# Approximate values from a learned model for known or invented materials

When Cd2GeAs4(001) (Pnma)/AgAlO2(10-10) (P63/mmc) is calculated with ML-r2SCAN+rVV10 with HSE06 band edges, the barrier height for holes going from Cd2GeAs4 to AgAlO2 is 1.81 eV.